# Predictions of a model fitted to DFT for materials that may not exist (not simulated directly)

amorphous Ti0.73Ge0.14Ta0.13O2.065; ML-r²SCAN (remark: a learned potential made the glass); static dielectric constant 23.3
amorphous LaMgSrOxNy (La:Mg:Sr = 80:12:8, O:N = 26:74); ML-r²SCAN (remark: a learned potential made the glass); static dielectric constant 26.8
amorphous Sr48H20N32 at 2.117 g/cm³; ML-r²SCAN (remark: a learned potential made the glass); static dielectric constant 14.1
amorphous Si87Nb13 oxide; ML-r²SCAN (remark: a learned potential made the glass); static dielectric constant 4.60
amorphous Mg41Si37Li22 oxide; ML-r²SCAN (remark: a learned potential made the glass); static dielectric constant 7.44
amorphous Sc0.41Ta0.33Al0.26O1.83; ML-r²SCAN (remark: a learned potential made the glass); static dielectric constant 17.0
amorphous Ba63Au29Ge8 oxide; ML-r²SCAN (remark: a learned potential made the glass); static dielectric constant 14.6
amorphous Zr0.51N0.49 (ρ = 3.486 g/cm³); ML-r²SCAN (remark: a learned potential made the glass); static dielectric constant 14.9
amorphous Te72Al21Y7 oxynitride with 60% N; ML-r²SCAN (remark: a learned potential made the glass); static dielectric constant 18.7
amorphous Hf23Se40S37; ML-r²SCAN (remark: a learned potential made the glass); static dielectric constant 14.0
amorphous Ta0.53K0.18Hf0.16Zr0.13O1.995; ML-r²SCAN (remark: a learned potential made the glass); static dielectric constant 16.8
amorphous B0.45Ba0.43Hf0.12O1.345; ML-r²SCAN (remark: a learned potential made the glass); static dielectric constant 11.0
amorphous Si0.94Zr0.04Ba0.02O1.98; ML-r²SCAN (remark: a learned potential made the glass); static dielectric constant 4.25
amorphous Ge0.4Sb0.05Se0.55; ML-r²SCAN (remark: a learned potential made the glass); static dielectric constant 17.9
amorphous Si0.06Sb0.15S0.79; ML-r²SCAN (remark: a learned potential made the glass); static dielectric constant 9.0
amorphous La0.72Hf0.2Ti0.08O1.64; ML-r²SCAN (remark: a learned potential made the glass); static dielectric constant 24.8
amorphous La0.37Hf0.3Al0.24Zr0.09O1.695; ML-r²SCAN (remark: a learned potential made the glass); static dielectric constant 19.6
amorphous H-Si-N (32 at.% Si and 15 at.% N, balance H, ρ = 1.859 g/cm³); ML-r²SCAN (remark: a learned potential made the glass); static dielectric constant 5.92
amorphous N56Si44 at 2.994 g/cm³; ML-r²SCAN (remark: a learned potential made the glass); static dielectric constant 8.9
amorphous Ti0.58Si0.21Se0.21; ML-r²SCAN (remark: a learned potential made the glass); static dielectric constant 17.0
amorphous Y58Al31P10Si1 oxide; ML-r²SCAN (remark: a learned potential made the glass); static dielectric constant 13.5
amorphous SiAlCaOxNy (Si:Al:Ca = 79:18:3, O:N = 70:30); ML-r²SCAN (remark: a learned potential made the glass); static dielectric constant 6.15
amorphous Sc73Zr19Co8 oxynitride with 60% N; ML-r²SCAN (remark: a learned potential made the glass); static dielectric constant 25.6
amorphous Al0.24Ge0.28As0.24Se0.24; ML-r²SCAN (remark: a learned potential made the glass); static dielectric constant 15.3
amorphous Ge0.27As0.35S0.38; ML-r²SCAN (remark: a learned potential made the glass); static dielectric constant 11.8
amorphous In47Zn28Sn25 oxide; ML-r²SCAN (remark: a learned potential made the glass); static dielectric constant 15.4
amorphous Ti43Co39Te13Nb5 oxide; ML-r²SCAN (remark: a learned potential made the glass); static dielectric constant 21.4
amorphous Ga0.26Mg0.2Ge0.42Se0.12; ML-r²SCAN (remark: a learned potential made the glass); static dielectric constant 19.3
amorphous Zn0.76Sn0.11In0.08Si0.05O1.2; ML-r²SCAN (remark: a learned potential made the glass); static dielectric constant 13.0
amorphous SnSiZnOxNy (Sn:Si:Zn = 56:37:7, O:N = 56:44); ML-r²SCAN (remark: a learned potential made the glass); static dielectric constant 16.1
amorphous Zn68Ti12Al11Sn9 oxide; ML-r²SCAN (remark: a learned potential made the glass); static dielectric constant 14.3
amorphous SiTaOxNy (Si:Ta = 92:8, O:N = 35:65); ML-r²SCAN (remark: a learned potential made the glass); static dielectric constant 8.0